# ML estimates for possibly hypothetical materials

Within ML-r2SCAN, Sc₂NbIn₂AgRuRh in No. 216 is found to have a formation energy of -0.44 eV per atom.

AlRe₄Sn₇Ru₄ in No. 143 was studied in ML-r2SCAN, where its shear modulus equals 65 GPa.

Within ML-r2SCAN, CaBe15Si8O40 in P1 is found to have an estimated band gap of 3.95 eV.

a Hf(101̄0) contact to ML phosphorene was studied in ML-r2SCAN+rVV10 with HSE06 band edges (remark: this method failed a lab check), where its electron barrier equals 1.01 eV.

Within ML-r2SCAN+U, Ca₅Ti₅Cu₂Pt₄O₂₄ in No. 13 is found to have a mean electron effective mass of 2.55 electron masses.

Within ML-r2SCAN, BaY₂H₈ in No. 5 is found to have a hole mass of 0.71 m_e.

Within ML-r2SCAN+rVV10 with HSE06 band edges, I4/mmm CaO2(001) on R-3m NiCl2(0001) is found to have a valence offset (film less substrate) of 1.68 eV.

Within ML-r2SCAN+D3, amorphous GeSiS (atomic ratio Ge:Si:S = 18:11:71) (remark: a learned potential made the glass) is found to have a formation energy of -0.35 eV/atom.